# Estimates from a network trained on simulations for real and hypothetical materials

Li<sub>2</sub>La<sub>3</sub>In<sub>3</sub>(10-10) surface (P6<sub>3</sub>/mcm) by ML-DFT (r2SCAN) => work function Φ 3.09 eV
Gd<sub>2</sub>GaHf<sub>3</sub>N<sub>3</sub>(100) surface (C2/m) by ML-DFT (r2SCAN) => work function Φ 3.24 eV